Estimates, from a fitted model

Columns: ML-estimated highest phonon frequency [cm-1]; ML-estimated characteristic Debye temperature [K]; ML-estimated formation energy [eV atom⁻¹]; ML-estimated atomic volume [Å³]
R-3m Li4HgP2 is 440, 318, -0.61, 17.62
B(ClO3)3 is 1300, 246, -0.35, 14.20
Ho3NdSmH15 is 1500, 408, -0.63, 10.18
Li$_2$V$_3$O$_8$ is 960, 447, -2.45, 11.73
Sr$_5$Zn$_2$Ge$_4$S$_{15}$ is 450, 282, -1.37, 24.1
Mn3Ni5Te9As5 is 270, 208, -0.29, 21.2
Ti$_2$Zr$_{0.9}$N$_{0.1}$ is 360, 328, -0.15, 18.89
RbAsNO is 1000, 241, -0.92, 18.86